Machine-learning estimates, not calculations

## 4H-SiC, B_Si-Sb_Si complex
ML-estimated HSE06 results
complex binding energy, B_Si(-1) + Sb_Si(+1) → B_Si–Sb_Si(0): 0.62 eV

## polar orthorhombic HfO2 [Pca21], vanadium interstitial neighboring a C dopant on an O site
ML-hybrid DFT (HSE06) results
remark: shallow levels aren't counted
transition level (8+/7+) above E_v: 1.94 eV

## α-quartz SiO2, single Hf atom replacing Si and the Be_i defect side by side
ML-HSE06 results
binding energy associated with Hf_Si(0) + Be_i(0) → Hf_Si–Be_i(0): 0.61 eV